formula & space group & case & method & remark & result \\
\hline
a-Si$_{0.8}$Ga$_{0.2}$O$_{1.38}$N$_{0.35}$/1L-WSe$_2$ & - & - & ML-r²SCAN with hybrid band edges & a learned potential made the glass; this method failed a lab check & electron barrier 1.3 eV \\
amorphous As61La39 oxynitride with 20% N & - & - & ML-r²SCAN & a learned potential made the glass & formation energy -2.3 eV/atom \\
NbN/InAlP$_2$(001) Schottky junction & - & - & ML-r²SCAN & - & interface energy 0.3 J/m² \\
tetragonal Be$_3$SiAs$_2$Te$_2$ & P$\bar{4}$m2, tetragonal & temperature: 300 & ML-r²SCAN+rVV10 & - & mean lattice thermal conductivity with one isotope of each element at 300 K by the Boltzmann equation in r2SCAN 86 W/(m K) \\
orthorhombic Ni$_2$Ga$_2$O$_5$ & Cmcm, orthorhombic & (111) surface plane, from the bulk band edges & ML-HSE & - & ionization potential 6.2 eV \\
monoclinic Ge$_2$SiO$_6$ & C2/c, monoclinic & Cl$_\text{O}$, under the most favorable growth conditions for the defect & ML-r²SCAN with HSE06 band edges & further charges may be stable & formation energy with Fermi level in mid gap 1.1 eV \\
triclinic ZrNb$_2$Te$_4$IrS$_6$ & P1, triclinic & - & ML-r²SCAN+rVV10 & - & plasma frequency 1.7 eV \\
tetragonal Tl$_4$TeF$_{10}$ & I4/m, tetragonal & - & ML-r²SCAN & - & bulk modulus 52 GPa \\
amorphous Sb35Sn27Zn26P12 oxide & - & - & ML-r²SCAN+rVV10 & a learned potential made the glass & formation energy -1.7 eV/atom \\
trigonal La$_6$MgGa$_2$Cu$_2$Ag & P$\bar{3}$m1, trigonal & - & ML-r²SCAN & - & plasma frequency 2.7 eV \\
monoclinic YTa$_2$Ga & Pm, monoclinic & - & ML-r²SCAN & - & plasma frequency 3.2 eV \\
ScMnAl & Imma & (110) surface & ML-r²SCAN & - & work function 3.8 eV \\
monoclinic Ca$_3$GeBr$_2$ & C2/m, monoclinic & (20$\bar{1}$) surface plane & ML-r²SCAN & - & surface energy 0.3 J/m² \\
a-Si-N (33 at.% N, balance Si, density 2.426 g/cm³) & - & - & ML-r²SCAN+rVV10 & a learned potential made the glass & Young's modulus 148 GPa \\
trigonal RhH$_3$ & P$\bar{3}$m1, trigonal & - & ML-r²SCAN & - & shear modulus 27 GPa \\
rhombohedral NaInS$_2$(10$\bar{1}$4)/orthorhombic BiGaO$_3$(001) heterostructure & - & - & ML-r²SCAN+rVV10 with HSE06 band edges & - & valence offset (film less substrate) 0.5 eV \\